Neural-network predictions for known or invented materials.

ML-r2SCAN+rVV10 run on single-layer h-BN on a Ti2CCl2 electrode finished: unrelaxed work of separation W_sep = 0.3 J m⁻²
ML-r2SCAN+rVV10 run on single-layer SnO on a PtTe2 electrode finished: unrelaxed work of separation W_sep = 0.2 J m⁻²
ML-r2SCAN+rVV10 run on monolayer SnSe on TiS2 finished: unrelaxed work of separation W_sep = 0.4 J m⁻²
ML-r2SCAN+rVV10 run on single-layer PtSe2 on a VS2 electrode finished: unrelaxed work of separation W_sep = 0.3 J m⁻²
ML-r2SCAN+rVV10 run on single-layer WSSe (S side down) on a Ti2CCl2 electrode finished: unrelaxed work of separation W_sep = 0.3 J m⁻²
ML-r2SCAN+rVV10 run on monolayer MoSi2N4 on As(01-12) finished: unrelaxed work of separation W_sep = 0.3 J m⁻²
ML-r2SCAN+rVV10 run on monolayer TiS3 on TiC(100) finished: unrelaxed work of separation W_sep = 0.5 J m⁻²
ML-r2SCAN+rVV10 run on single-layer WSSe (Se side down) on an Ag(111) electrode finished: unrelaxed work of separation W_sep = 0.6 J m⁻²
ML-r2SCAN+rVV10 run on single-layer SnO on a ZrSiS electrode finished: unrelaxed work of separation W_sep = 0.3 J m⁻²
ML-r2SCAN+rVV10 run on single-layer BiOCl on a TiN(110) electrode finished: unrelaxed work of separation W_sep = 1.5 J m⁻²
ML-r2SCAN+rVV10 run on monolayer SnS2 on CoSi2(111) finished: unrelaxed work of separation W_sep = 0.9 J m⁻²
ML-r2SCAN+rVV10 run on single-layer HfS2 on a NiAl(110) electrode finished: unrelaxed work of separation W_sep = 0.6 J m⁻²
ML-r2SCAN+rVV10 run on monolayer MoSi2N4 on Sb(01-12) finished: unrelaxed work of separation W_sep = 0.3 J m⁻²
ML-r2SCAN+rVV10 run on monolayer BiOBr on Al(110) finished: unrelaxed work of separation W_sep = 0.3 J m⁻²
ML-r2SCAN+rVV10 run on single-layer SnS2 on a Sn(100) electrode finished: unrelaxed work of separation W_sep = 0.4 J m⁻²
ML-r2SCAN+rVV10 run on single-layer HfS2 on a CuZn(110) electrode finished: unrelaxed work of separation W_sep = 0.5 J m⁻²
ML-r2SCAN+rVV10 run on single-layer Sb2Te3 on a Zn(0001) electrode finished: unrelaxed work of separation W_sep = 0.5 J m⁻²
ML-r2SCAN+rVV10 run on single-layer Bi2Te3 on an Au(100) electrode finished: unrelaxed work of separation W_sep = 0.9 J m⁻²
ML-r2SCAN+rVV10 run on single-layer ZrSe2 on an Ag(100) electrode finished: unrelaxed work of separation W_sep = 0.9 J m⁻²
ML-r2SCAN+rVV10 run on single-layer WSi2N4 on a NbC(100) electrode finished: unrelaxed work of separation W_sep = 0.4 J m⁻²
ML-r2SCAN+rVV10 run on single-layer WSSe (S side down) on a HfSiS electrode finished: unrelaxed work of separation W_sep = 0.3 J m⁻²
ML-r2SCAN+rVV10 run on monolayer MoSSe (Se side down) on Ti(11-20) finished: unrelaxed work of separation W_sep = 3.1 J m⁻²
ML-r2SCAN+rVV10 run on single-layer GaTe on a TiTe2 electrode finished: unrelaxed work of separation W_sep = 0.2 J m⁻²
ML-r2SCAN+rVV10 run on monolayer PbI2 on Ag(110) finished: unrelaxed work of separation W_sep = 0.4 J m⁻²